Wherever a method is named below, the value is a machine-learned estimate of what it would give, not a calculation or measurement. Some random noise has been added.

For the segregation energy for the Ni5Ga3/Si(001) heterointerface hosting a single Bi atom replacing Si (remark: an idealized interface), the ML-estimated r2SCAN value is about -0.9 eV.
We consider Sb occupying one Si site at an interface site in the Cu2As/Si(001) stack (remark: an idealized interface), for which the ML-estimated r2SCAN dopant segregation energy (best interface site relative to the semiconductor interior, negative if the interface is preferred) is -0.3 eV.
For B at an interstitial site in the interfacial region of Hf5Ge3 (Mn5Si3 type)/Si(111) (remark: an idealized interface), we find the ML-estimated r2SCAN segregation energy (final minus initial energy as the dopant leaves the semiconductor interior for the best interface site) to be about -2.68 eV.
Result for the NiSb/Si(001) heterointerface hosting substitutional Te on the Si site (remark: an idealized interface), ML-estimated r2SCAN level, segregation energy (dopant energy at the best interface site minus that inside the semiconductor): -1.9 eV.
For the interface segregation energy (lowest-energy interface site minus semiconductor bulk site) for one C atom in an interstitial position at the buried interface of amorphous Zr0.9Al0.1O1.95-covered Si(001) (remark: an idealized interface; a learned potential made the glass), the ML-estimated r2SCAN value is -0.9 eV.
Question: For a substitutional C atom placed at the amorphous La0.6Al0.4O1.5-on-Ge(001) interface (remark: an idealized interface; a learned potential made the glass), what is the segregation energy per atom (most stable interface position minus a position inside the semiconductor) in ML-estimated r2SCAN? Answer: -1.16 eV.
What does ML-estimated r2SCAN give for the solute segregation energy (energy with the dopant at its preferred interface site less that with it in the semiconductor) of the Pt_i defect where Hf5Ge3 (Mn5Si3 type) meets SiGe(001) (remark: an idealized interface)? about -2.0 eV.
Turning to interstitial Nb at the junction of Ca5Ge3 and SiGe(110) (remark: an idealized interface), the ML-estimated r2SCAN best-site segregation energy amounts to -1.2 eV.
As for the W_i defect in the interfacial region of Lu/SiGe(001) (remark: an idealized interface), the segregation energy with ML-estimated r2SCAN comes out at -2.0 eV.
Note on Be occupying one Si site at the buried interface of VN (rock salt)-covered Si(001) (remark: an idealized interface): interface segregation energy with ML-estimated r2SCAN is -2.3 eV.
If you need the segregation energy (minimum dopant energy over interface sites minus its energy within the semiconductor) for Ga occupying one Ge site at an interface site in the Ca5Si3 (relaxed from COD 1525743)/Ge(001) stack (remark: an idealized interface), ML-estimated r2SCAN gives -0.6 eV.
This section concerns Rh on Si(001) with the Bi_Si substitutional defect at the interface (remark: an idealized interface), whose energy of segregation (dopant at the optimal interface site minus dopant in the semiconductor) in ML-estimated r2SCAN is -1.0 eV.
Using ML-estimated r2SCAN, we find that the best-site segregation energy for substitutional Be on the Si site at the interface that Si(110) forms with Ti2Cu3 (relaxed from COD 1525232) (remark: an idealized interface) is about -1.5 eV.
Entry for P occupying one Ge site at an interface site in the WGe2/Ge(111) stack (remark: an idealized interface): ML-estimated r2SCAN best-site segregation energy = -1.2 eV.
